Surrogate-model predictions for materials that may not exist (not calculations)

* V (space group P63/mmc), dilute In solute: ML-r2SCAN enthalpy of solution from the pure element 0.18 eV
* Ga1 Pt6 Y1 (space group Pmc21): ML-r2SCAN plasma frequency 3.27 eV
* CrMg5 (space group Cmmm), (201) surface: ML-RPBE C adsorption energy (RPBE) 2.61 eV
* NaLuS2(10-14) with a SrMg2As2(0001) overlayer: ML-r2SCAN+rVV10 with HSE06 band edges Ev(SrMg2As2) - Ev(NaLuS2) 1.57 eV
* Ir(001) on a berlinite-type AlPO4(10−12) substrate: ML-r2SCAN+rVV10 (remark: this method failed a lab check) ideal work of separation 0.91 J/m^2
* Ge0.9375Cd0.0625/Si0.59375Ge0.28125Sn0.125 interface on a (001) Si0.25Ge0.75 substrate: ML-HSE06 with spin–orbit coupling (remark: this method failed a lab check) Ev(Ge0.9375Cd0.0625) - Ev(Si0.59375Ge0.28125Sn0.125) 0.42 eV
* Al2 Ca1 Cu2 (space group I4/mmm), (001)-oriented surface: ML-r2SCAN vacuum work function 2.54 eV
* Li12Mg3Si4 (space group I-43d): ML-r2SCAN, quasi-harmonic to first order r²SCAN orientation-averaged coefficient of linear thermal expansion at 300 K 26.8 ppm/°C
* ZnBeSe2 (space group P3m1): ML-r2SCAN+rVV10 estimated band gap 2.78 eV
* Ba1 O7 Rb2 Ta2 (space group I4/mmm): ML-HSE06 estimated band gap 3.55 eV
* amorphous Nd0.9La0.1O1.5 on Ga2AsSb: ML-r2SCAN with hybrid band edges (remark: a learned potential made the glass; this method failed a lab check; 4f levels left out) Ec(Nd0.9La0.1O1.5) - Ec(Ga2AsSb) 2.23 eV
* amorphous W34Ge40Te26: ML-r2SCAN+rVV10 (remark: a learned potential made the glass) Young modulus 69 GPa
* amorphous Al66Ge20Hf14 oxide: ML-r2SCAN+rVV10 (remark: a learned potential made the glass) ΔE_form -2.96 eV atom⁻¹
* KNdS2 (space group I41/amd): ML-r2SCAN ion-clamped dielectric constant 4.64
* amorphous Sb36Ti23Te14Se27: ML-r2SCAN+rVV10 (remark: a learned potential made the glass) Young modulus 34.7 GPa
* InI(111) with a BeTe(110) overlayer: ML-r2SCAN+rVV10 (remark: this method failed a lab check) ideal work of separation 0.36 J/m^2